compound & theory & remark & estimated band gap energy by the Tauc method [eV] \\
\hline
amorphous W78Na19La3 oxide & ML-r2SCAN with HSE06's shift & a learned potential made the glass; this method failed a lab check & 4.14 \\
amorphous Mg82P18 oxynitride with 64% N & ML-r2SCAN with HSE06's shift & a learned potential made the glass; this method failed a lab check & 3.44 \\
melt-quenched amorphous AlBTiO$_x$ (Al:B:Ti = 74:15:11) & ML-r2SCAN with HSE06's shift & a learned potential made the glass; this method failed a lab check & 4.29 \\
amorphous Ta56Y29Al15 oxynitride with 39% N & ML-r2SCAN with HSE06's shift & a learned potential made the glass; this method failed a lab check & 3.51 \\
melt-quenched amorphous AlMgLaNbO$_x$ (Al:Mg:La:Nb = 56:24:13:7) & ML-r2SCAN with HSE06's shift & a learned potential made the glass; this method failed a lab check & 4.95 \\
melt-quenched amorphous TaTiScO$_x$ (Ta:Ti:Sc = 56:22:22) & ML-r2SCAN with HSE06's shift & a learned potential made the glass; this method failed a lab check & 4.42 \\
melt-quenched amorphous Al–As–Se (46 at.% Al, 13 at.% As and 41 at.% Se) & ML-r2SCAN with HSE06's shift & a learned potential made the glass; this method failed a lab check & 2.36 \\
melt-quenched amorphous LaTiSiHfO$_x$ (La:Ti:Si:Hf = 29:26:24:21) & ML-r2SCAN with HSE06's shift & a learned potential made the glass; this method failed a lab check & 4.56 \\
melt-quenched amorphous Sn-In-Ga-O (cation ratio Sn:In:Ga = 63:23:14) & ML-r2SCAN with HSE06's shift & a learned potential made the glass; this method failed a lab check & 2.24 \\
melt-quenched amorphous Al–Te–Se (3 at.% Al, 90 at.% Te and 7 at.% Se) & ML-r2SCAN with HSE06's shift & a learned potential made the glass; this method failed a lab check & 0.51 \\
amorphous S oxynitride with 40% N & ML-r2SCAN with HSE06's shift & a learned potential made the glass; this method failed a lab check & 4.07 \\
melt-quenched amorphous La-Hf-O-N (cation ratio La:Hf = 56:44, N/(N+O) = 0.47) & ML-r2SCAN with HSE06's shift & a learned potential made the glass; this method failed a lab check & 3.08 \\
melt-quenched amorphous SiAlMgO$_x$ (Si:Al:Mg = 69:25:6) & ML-r2SCAN with HSE06's shift & a learned potential made the glass; this method failed a lab check & 6.64 \\
melt-quenched amorphous LuTiAlO$_x$ (Lu:Ti:Al = 51:33:16) & ML-r2SCAN with HSE06's shift & a learned potential made the glass; this method failed a lab check & 4.42 \\
melt-quenched amorphous Si-B-Ca-O-N (cation ratio Si:B:Ca = 66:29:5, N/(N+O) = 0.15) & ML-r2SCAN with HSE06's shift & a learned potential made the glass; this method failed a lab check & 5.99 \\
melt-quenched amorphous HfSiAlO$_x$ (Hf:Si:Al = 53:30:17) & ML-r2SCAN with HSE06's shift & a learned potential made the glass; this method failed a lab check & 5.84 \\